These calculated values have been blurred a little, so none is exact

Task: estimate the approximate HSE06 result for Al on the Zr sublattice with one Al atom in place of a host Zr atom as its nearest neighbour in monoclinic ZrO2 [P21/c].
Answer: transition level below conduction band (0/-2) 3.44 eV

Task: estimate the approximate HSE06 result for a single Hf atom replacing Si as a nearest neighbour of the C_O substitutional defect in alpha-quartz SiO2 [P3221] (remark: C_O–Hf_Si(-1) has rearranged away from the named sites; C_O–Hf_Si(-2) has rearranged away from the named sites).
Answer: -1/-2 level below the conduction band minimum 2.83 eV